Crystal; Symmetry; Case; Theory; Remark; Result
orthorhombic BaDy2Te4; Pnma; -; ML-r2SCAN and r2SCAN+rVV10; -; ε(0) 15
Dy2Pd2Co; C2/c; -; ML-DFT (r2SCAN); -; shear elastic modulus 29 GPa
C9H6DyN3O7; P-1; (101) surface; ML-DFT (r2SCAN); 4f levels left out; E_vac − E_VBM 6.7 eV
monoclinic Ag2ZnSnTe2Se2; C2; -; ML-hybrid DFT (HSE06); -; estimated band gap 0.7 eV
film of gold(111) on lithium metasilicate-type lithium metasilicate (100); -; -; ML-r2SCAN+rVV10 with HSE06 band edges; -; Ec − EF at the interface 4.5 eV
triclinic CuZn7Ti8N16; P1; -; ML-DFT (r2SCAN); -; r2SCAN high-frequency relative permittivity 9
yttrium antimonide (100) [Fm-3m] deposited on lanthanum oxyorthosilicate (010) [P2_1/c]; -; -; ML-r2SCAN+rVV10 with HSE06 band edges; this method failed a lab check; Ec − EF at the interface 2.1 eV
CrTaGe2; Cm; -; ML-DFT (r2SCAN); -; estimated band gap 0.0 eV
CaMgZnP2; P3m1; (10-13) surface; ML-DFT (r2SCAN); -; E_vac − E_VBM 4.1 eV
indium(101) [I4/mmm] deposited on copper diselenide (101) [Pnnm]; -; -; ML-r2SCAN+rVV10; this method failed a lab check; ideal work of separation 1.0 J/m²
amorphous Ba13In14Fe73; -; -; ML-DFT (r2SCAN); a learned potential made the glass; DC dielectric constant 15
GaSb/In0.3125Al0.5625Ga0.125Sb on GaSb(001); -; -; ML-HSE06 + SOC; this method failed a lab check; conduction-band edge of In0.3125Al0.5625Ga0.125Sb above that of GaSb 0.4 eV